Estimates for ideal, clean interfaces

{"formula": "hexagonal Ti (0001)/vacancy-ordered double perovskite Cs2ZrCl6 (100) junction", "xc": "estimated r2SCAN+rVV10", "remark": "this method failed a lab check: work of separation", "work of separation per unit area [J/m^2]": 0.35}
{"formula": "P63/mmc Al5C3N(0001) on R-3m Sb2Te3(0001)", "xc": "estimated r2SCAN+rVV10", "work of separation per unit area [J/m^2]": 0.37}
{"formula": "hexagonal Nb2AlC (0001)/tetragonal Ta3B2 (100) junction", "xc": "estimated r2SCAN+rVV10", "work of separation per unit area [J/m^2]": 5.08}
{"formula": "P6/mmm TaB2(10-11) on P63/m Ti3Se4(10-10)", "xc": "estimated r2SCAN+rVV10", "work of separation per unit area [J/m^2]": 1.65}
{"formula": "tetragonal MgF2 (110)/tetragonal BiOI (001) junction", "xc": "estimated r2SCAN+rVV10", "work of separation per unit area [J/m^2]": 0.17}
{"formula": "monoclinic CoGe (001)/orthorhombic ZrSi (001) junction", "xc": "estimated r2SCAN+rVV10", "work of separation per unit area [J/m^2]": 3.74}
{"formula": "tetragonal Pr2O2Te (101)/cubic Ge (100) junction", "xc": "estimated r2SCAN+rVV10", "work of separation per unit area [J/m^2]": 0.64}
{"formula": "orthorhombic FeAl3Si2 (001)/hexagonal AuSn (10-10) junction", "xc": "estimated r2SCAN+rVV10", "work of separation per unit area [J/m^2]": 2.19}
{"formula": "C15 PrMg2 (100)/CsCl-type NdCd (100) junction", "xc": "estimated r2SCAN+rVV10", "work of separation per unit area [J/m^2]": 1.85}
{"formula": "orthorhombic Sb2S3 (100)/rhombohedral BiFeO3 (11-20) junction", "xc": "estimated r2SCAN+rVV10", "work of separation per unit area [J/m^2]": 0.57}
{"formula": "rock-salt ErAs (100)/chalcopyrite-type CuPN2 (110) junction", "xc": "estimated r2SCAN+rVV10", "remark": "this method failed a lab check: work of separation", "work of separation per unit area [J/m^2]": 1.31}
{"formula": "hexagonal PdTe (10-11)/hexagonal AuSn (10-11) junction", "xc": "estimated r2SCAN+rVV10", "work of separation per unit area [J/m^2]": 1.53}
{"formula": "cubic ScAl3 (111)/tetragonal Ti5Te4 (100) junction", "xc": "estimated r2SCAN+rVV10", "work of separation per unit area [J/m^2]": 0.8}
{"formula": "hexagonal WC (10-11)/orthorhombic SnS (100) junction", "xc": "estimated r2SCAN+rVV10", "remark": "this method failed a lab check: work of separation", "work of separation per unit area [J/m^2]": 2.27}
{"formula": "Pnma Ir3Si4(100) on C2/m Al2O3(100)", "xc": "estimated r2SCAN+rVV10", "remark": "this method failed a lab check: work of separation", "work of separation per unit area [J/m^2]": 0.51}
{"formula": "Pmmn Ag3Sn(001) on P63/mmc Ti2InN(10-10)", "xc": "estimated r2SCAN+rVV10", "work of separation per unit area [J/m^2]": 1.56}